Surrogate-model predictions (not first-principles results)

compound & space group & system & method & remark & result \\
\hline
BaSr$_3$O$_4$ & #65 & cobalt at the strontium position (Co$_{\mathrm{Sr}}$), under the most favorable growth conditions for the defect & ML-r2SCAN with HSE06 band edges & further charges may be stable & E$_{form}$ (E$_F$ at midgap) 1.34 eV \\
AgHg$_2$AlTe$_4$ & #121 & hydrogen interstitial (H$_{\mathrm{i}}$), under the most favorable growth conditions for the defect & ML-r2SCAN+rVV10 with HSE06 band edges & further charges may be stable & E$_{form}$ (E$_F$ at midgap) 1.44 eV \\
InGa$_7$Sb$_8$ & #216 & boron interstitial (B$_{\mathrm{i}}$) & an ML model of the study of a defect (r2SCAN+rVV10, against HSE06's band edges) & further charges may be stable & mid-gap defect formation energy in the most favourable chemical-potential limit 3.93 eV \\
Ge2P2S6 & Pc & Br on S's site, in the growth that favours it most & ML-r2SCAN+rVV10 with HSE06 band edges & further charges may be stable & E$_{form}$ (E$_F$ at midgap) 1.39 eV \\
Ra2In8TcSe16 & P212121 & W on Tc's site, in the growth that favours it most & ML-r2SCAN+rVV10 with HSE06 band edges & further charges may be stable & E$_{form}$ (E$_F$ at midgap) 0.80 eV \\
Zn$_4$TeSe$_3$ & #215 & palladium at the zinc position (Pd$_{\mathrm{Zn}}$), under the most favorable growth conditions for the defect & ML-r2SCAN+rVV10 with HSE06 band edges & further charges may be stable & E$_{form}$ (E$_F$ at midgap) 1.43 eV \\
As$_2$Se$_2$S & #12 & germanium at the arsenic position (Ge$_{\mathrm{As}}$), under the most favorable growth conditions for the defect & ML-r2SCAN+rVV10 with HSE06 band edges & further charges may be stable & E$_{form}$ (E$_F$ at midgap) 0.38 eV \\
LaOS & #64 & chlorine at the oxygen position (Cl$_{\mathrm{O}}$), under the most favorable growth conditions for the defect & ML-r2SCAN with HSE06 band edges & further charges may be stable & E$_{form}$ (E$_F$ at midgap) 2.99 eV \\
BaCu$_2$O$_2$ & #141 & lanthanum at the barium position (La$_{\mathrm{Ba}}$), under the most favorable growth conditions for the defect & ML-r2SCAN with HSE06 band edges & further charges may be stable & E$_{form}$ (E$_F$ at midgap) 0.94 eV \\
LiNdTe$_2$ & #166 & phosphorus at the tellurium position (P$_{\mathrm{Te}}$) & an ML model of the study of a defect (r2SCAN+rVV10, against HSE06's band edges, with one trapped carrier's self-interaction removed) & further charges may be stable & mid-gap defect formation energy in the most favourable chemical-potential limit 0.91 eV \\
Ag3Cu3P2S8 & P1 & Sr on Ag's site & an ML model of the study of a defect (r2SCAN, against HSE06's band edges) & further charges may be stable & mid-gap defect formation energy in the most favourable chemical-potential limit 1.83 eV \\
lanthanum tantalate & #14 & hydrogen interstitial (H$_{\mathrm{i}}$) & an ML model of the study of a defect (r2SCAN, against HSE06's band edges) & further charges may be stable & mid-gap defect formation energy in the most favourable chemical-potential limit 0.13 eV \\
CdSnAsP$_3$ & #2 & aluminum at the cadmium position (Al$_{\mathrm{Cd}}$), under the most favorable growth conditions for the defect & ML-r2SCAN with HSE06 band edges & further charges may be stable & E$_{form}$ (E$_F$ at midgap) 0.50 eV \\
MgCd$_2$ZnTe$_4$ & #82 & lithium at the cadmium position (Li$_{\mathrm{Cd}}$), under the most favorable growth conditions for the defect & ML-r2SCAN+rVV10 with HSE06 band edges & further charges may be stable & E$_{form}$ (E$_F$ at midgap) 0.12 eV \\
scandium tantalate & #13 & hydrogen interstitial (H$_{\mathrm{i}}$) & an ML model of the study of a defect (r2SCAN, against HSE06's band edges) & further charges may be stable & mid-gap defect formation energy in the most favourable chemical-potential limit 0.48 eV \\
BaB$_2$S$_4$ & #66 & samarium at the barium position (Sm$_{\mathrm{Ba}}$) & an ML model of the study of a defect (r2SCAN, against HSE06's band edges) & further charges may be stable & mid-gap defect formation energy in the most favourable chemical-potential limit 1.30 eV \\
In$_3$GaO$_6$ & #206 & hydrogen interstitial (H$_{\mathrm{i}}$) & an ML model of the study of a defect (r2SCAN, against HSE06's band edges) & further charges may be stable & mid-gap defect formation energy in the most favourable chemical-potential limit -0.36 eV \\
gallium(II) selenide & #194 & indium at the selenium position (In$_{\mathrm{Se}}$), under the most favorable growth conditions for the defect & ML-r2SCAN+rVV10 with HSE06 band edges & further charges may be stable & E$_{form}$ (E$_F$ at midgap) 1.90 eV \\
SrCa2O3 & Fddd & interstitial H & an ML model of the study of a defect (r2SCAN, against HSE06's band edges) & further charges may be stable & mid-gap defect formation energy in the most favourable chemical-potential limit 1.34 eV \\
copper thiophosphate & #31 & germanium at the sulfur position (Ge$_{\mathrm{S}}$), under the most favorable growth conditions for the defect & ML-r2SCAN with HSE06 band edges & further charges may be stable & E$_{form}$ (E$_F$ at midgap) 1.93 eV \\
K3Ac2PuS6 & C2/m & Cl on S's site, in the growth that favours it most & ML-r2SCAN+rVV10 with HSE06 band edges & further charges may be stable & E$_{form}$ (E$_F$ at midgap) 0.17 eV \\
MgSe$_2$ & #205 & chlorine at the selenium position (Cl$_{\mathrm{Se}}$), under the most favorable growth conditions for the defect & ML-r2SCAN with HSE06 band edges & further charges may be stable & E$_{form}$ (E$_F$ at midgap) 1.19 eV \\
zinc diphosphide & #96 & gallium interstitial (Ga$_{\mathrm{i}}$) & an ML model of the study of a defect (r2SCAN, against HSE06's band edges) & further charges may be stable & mid-gap defect formation energy in the most favourable chemical-potential limit 2.95 eV \\
Cu$_2$CdGeTeSe$_3$ & #8 & praseodymium at the cadmium position (Pr$_{\mathrm{Cd}}$), under the most favorable growth conditions for the defect & ML-r2SCAN+rVV10 with HSE06 band edges & further charges may be stable & E$_{form}$ (E$_F$ at midgap) 1.49 eV \\